Output of a DFT surrogate for known or invented materials (not first-principles results).

Rb2HfP2O8 (P-3) was studied in ML-r²SCAN, where its mean lattice thermal conductivity with one isotope of each element at 300 K by the Boltzmann equation in r2SCAN equals 1.06 W/(m K).
A neutral Bi vacancy in Bi3Te2S2 (C2/m) (Bi-rich) was studied in ML-r²SCAN+rVV10, where its formation energy equals -0.78 eV.